crystal; space group; method; bulk modulus [GPa]
Al3Ni2Mg2; C2/m, no. 12; ML-r2SCAN; 96
Sc13Sn2; P-1; ML-r2SCAN; 61
Sc4Po4S; I4/m; ML-r2SCAN; 44.9
TlCd2O5Al; Pbam, no. 55; ML-r2SCAN; 143
Cs3Zr2SiBi2P; Cm; ML-r2SCAN+rVV10; 22.1
RuZrP2; Cm, no. 8; ML-r2SCAN+rVV10; 167
PdZn2F6; Cmce, no. 64; ML-r2SCAN; 93
calcium tantalum oxynitride; Pna21, no. 33; ML-r2SCAN; 175
CaY4Pd5; P4/mmm; ML-r2SCAN; 86
SnYCa4O7; P2/m, no. 10; ML-r2SCAN; 116
Mn4InAg3H2Pd3; P1, no. 1; ML-r2SCAN; 109
Zn3RuSr3Si2; P4mm, no. 99; ML-r2SCAN; 44.3